Predictions of a model fitted to DFT for materials that may not exist

When CrRu3Zn2 (P-3m1) is calculated with ML-r²SCAN, the G-modulus is 97 GPa. When orthorhombic Rh₅TiGa₂ (Cmmm, #65) is calculated with ML-r²SCAN, the G-modulus is 101 GPa.